# Predictions of a model fitted to DFT for possibly hypothetical materials (not calculations)

Formula & Space group & System & Method & Remark & Result \\
\hline
Ba2Pd6CuP & R-3m & neutral Pd vacancy defect, Pd-rich regime & ML-r²SCAN & - & defect formation energy 0.76 eV \\
P63/mcm Zr5Ge3(10-10) on Fm-3m LiI(100) & - & - & ML-r2SCAN+rVV10 with HSE06 band edges & this method failed a lab check & electron barrier 1.38 eV \\
manganotapiolite (manganese tantalate) & - & - & ML-r2SCAN+U & without LO-TO splitting & top optical phonon 877 cm-1 \\
PdPt2F12 & P-1 & - & ML-HSE & - & estimated band gap 2.49 eV \\
Te4O(221) & Cmce & - & ML-GGA-PBEsol & - & work function 4.74 eV \\
Ca4Ni2AgSi4 & C2/m & - & ML-r²SCAN & - & shear modulus 41.4 GPa \\
Zr2CuIn & I4/mmm & - & ML-r²SCAN & - & energy of formation -0.25 eV/atom \\
La13As2Rh3Au4 & P21/c & - & ML-r²SCAN & - & estimated band gap 0.00 eV \\
Ca3B2N4 & Pnnm & Si replacing B, growth conditions most conducive to defect formation & ML-r2SCAN with HSE06 band edges & further charges may be stable & formation energy with Fermi level in mid gap 2.22 eV \\
a-SiO2/a-HfO2 interface with TiO_x interlayer (Ti dose 3.6×10¹⁴ cm⁻²) & - & - & ML-r²SCAN & a learned potential made the glass; this method failed a lab check; the HfO2 is largely crystalline & threshold shift -0.090 V \\
amorphous Sr94Hf6 oxide & - & - & ML-r2SCAN+rVV10 & a learned potential made the glass & Young's modulus 53 GPa \\
AgMoB2 & Pmn21 & - & ML-r²SCAN & - & estimated band gap 0.00 eV \\